ML-DFT-r2SCAN gives melt-quenched amorphous Co<sub>65</sub>Fe<sub>23</sub>B<sub>12</sub> (remark: a learned potential made the glass) a density ρ of 8.28 g/cm3.
ML-DFT-r2SCAN gives InTi<sub>3</sub>Cu<sub>4</sub> [R-3m, #166] a Drude plasma frequency of 2.45 eV.
ML-r2SCAN+rVV10 predicts that SiSb<sub>2</sub>Te<sub>4</sub> in bilayer form (remark: this method failed a lab check) has a work of separation of 0.329 J/m².
ML-r2SCAN+rVV10 gives Th<sub>5</sub>CoSb<sub>3</sub> [P6<sub>3</sub>/mcm, #193] a shear modulus G of 40.6 GPa.
ML-r2SCAN+rVV10 gives a Sc<sub>5</sub>As<sub>4</sub>Se(105) slab [Immm, #71] a work function Φ of 3.78 eV.
ML-r2SCAN+rVV10 gives a neutral Sb vacancy in SbP9 [P21/m] (Sb-rich) a formation enthalpy of 1.69 eV.
ML-DFT-PBEsol predicts that a Ni<sub>14</sub>GaGe(102) slab [P4/mmm, #123] has a surface energy σ of 2.27 J/m².
ML-r2SCAN+U gives AgV(SO<sub>4</sub>)<sub>2</sub> [C2/m, #12] an estimated E<sub>g</sub> of 1.38 eV.
ML-DFT-r2SCAN gives melt-quenched amorphous Fe<sub>78</sub>B<sub>13</sub>P<sub>9</sub> (remark: a learned potential made the glass) a density ρ of 7.20 g/cm3.
ML-r2SCAN on a learned potential's paths gives interstitial zinc (Zn<sub>i</sub>) diffusion in ordered ZnGe<sub>0.5</sub>Si<sub>0.5</sub>P<sub>2</sub> [I-4, #82] (ion charge: 2, path: the easiest) a migration energy ΔE<sub>m</sub> of 0.48 eV.
ML-r2SCAN with hybrid band edges gives a-Y<sub>0.9</sub>Si<sub>0.1</sub>O<sub>1.33</sub>N<sub>0.15</sub> deposited on ML WSe<sub>2</sub> (remark: a learned potential made the glass; this method failed a lab check) a conduction band offset (Y<sub>0.9</sub>Si<sub>0.1</sub>O<sub>1.33</sub>N<sub>0.15</sub> relative to WSe<sub>2</sub>) of 2.70 eV.
ML-DFT-r2SCAN gives Co<sub>2</sub>PdRh<sub>5</sub> [I4/mmm, #139] an estimated E<sub>g</sub> of 0.00 eV.
ML-DFT-r2SCAN gives Y24CrSe3O48 [P63mc] a static k value of 15.6.
ML-DFT-r2SCAN predicts that the InAlAs<sub>2</sub> (001)–α-FeSi<sub>2</sub> interface has an interface energy of 1.87 J/m².
ML-r2SCAN+rVV10 with HSE06 band edges predicts that a fcc Al (100) contact on trigonal Ge<sub>2</sub>Sb<sub>2</sub>Te<sub>5</sub> (0001) (remark: this method failed a lab check) has an n-type SBH of 0.01 eV.
ML-DFT-r2SCAN gives Co and Zn on each other's sites in Ta9Zn3Co4 [Fm-3m] (charge: 0) a total energy change on exchanging the positions of two nearby atoms of 0.10 eV.
ML-r2SCAN+rVV10 predicts that glassy Ge<sub>16</sub>As<sub>3</sub>Te<sub>81</sub> (remark: a learned potential made the glass) has a Young's modulus of elasticity of 19.1 GPa.
ML-r2SCAN+U gives GeMn<sub>2</sub>O<sub>6</sub> [P-1, #2] (at T = 300 K) a lattice thermal conductivity without isotope scattering of 41 W/(m·K).
ML-r2SCAN+rVV10 gives C<sub>11</sub>H<sub>14</sub>ClNO<sub>3</sub>Se [P-1, #2] an electron effective mass m* of 6.1 m0.
ML-r2SCAN+rVV10 gives orthorhombic In<sub>4</sub>Se<sub>3</sub> (010) on top of tetragonal AgYTe<sub>2</sub> (100), fit 3 (remark: this method failed a lab check) a work of separation of 0.32 J/m².
ML-r2SCAN with HSE06's shift predicts that glassy Si<sub>0.59</sub>La<sub>0.23</sub>Zr<sub>0.18</sub>O<sub>1.043</sub>N<sub>0.561</sub> (remark: a learned potential made the glass; this method failed a lab check) has an estimated E<sub>Tauc</sub> of 4.04 eV.
ML-DFT-PBEsol predicts that GeMg<sub>7</sub>Hg<sub>8</sub>O<sub>16</sub> [C2/m, #12] has a bulk modulus B<sub>0</sub> of 96 GPa.
ML-DFT-r2SCAN gives K4I3BrF8 [C2/m] an isotopically pure average lattice thermal conductivity at 300 K (r2SCAN, BTE) of 0.64 W/(m·K).
ML-RPBE gives a BaCuO<sub>2</sub>(10-11) slab [P3<sub>1</sub>21, #152] a hydrogen adsorption energy calculated with the RPBE functional of -1.12 eV.
ML-DFT-r2SCAN predicts that a crystalline V<sub>3</sub>Ta/a-ZrO<sub>2</sub> gate stack (remark: a learned potential made the glass) has a rigid work of separation of 4.06 J/m².
ML-r2SCAN with HSE06's shift gives amorphous Zr45Hf32Ge14Si9 oxide (remark: a learned potential made the glass; this method failed a lab check) an estimated E<sub>Tauc</sub> of 5.30 eV.
ML-DFT-HSE06 predicts that Ba4HfSe6 [R-3c] has an estimated E<sub>g</sub> of 2.60 eV.
ML-DFT-r2SCAN gives CsTeP<sub>2</sub>H<sub>3</sub>O<sub>8</sub> [P-1, #2] an ion-clamped dielectric constant of 2.72.
ML-HSE06 + spin-orbit coupling gives the Al<sub>0.0625</sub>Ga<sub>0.9375</sub>As<sub>0.4375</sub>Sb<sub>0.5625</sub>/In<sub>0.75</sub>Ga<sub>0.25</sub>As<sub>0.8125</sub>P<sub>0.1875</sub> heterojunction, coherently strained to (001)-oriented InP (remark: this method failed a lab check) a valence band offset (Al<sub>0.0625</sub>Ga<sub>0.9375</sub>As<sub>0.4375</sub>Sb<sub>0.5625</sub> relative to In<sub>0.75</sub>Ga<sub>0.25</sub>As<sub>0.8125</sub>P<sub>0.1875</sub>) of 0.44 eV.
ML-r2SCAN+rVV10 gives R-3m RbPrSe2(10-14) on F-43m BeSe(100) (remark: this method failed a lab check) a work of separation of 0.76 J/m².
ML-r2SCAN+rVV10 gives the interface between Ga (010) and orthorhombic perovskite-type LaInO<sub>3</sub> (001) (remark: this method failed a lab check) a work of separation of 1.43 J/m².
ML-DFT-r2SCAN predicts that HfCrPd<sub>5</sub>Rh [R-3m, #166] has a Drude plasma frequency of 3.19 eV.